Surrogate-model predictions

formula & space group & system & method & pairing energy (positive means attraction) for (Bi(Si)–Re(C)) (q = 0) from Bi(Si) (q = +1) + Re(C) (q = 0) + e⁻ [eV] \\
\hline
3C-SiC & F-43m & Bi–Re defect pair (Bi(Si)–Re(C)) & ML-predicted hybrid DFT (HSE06) & 0.67 \\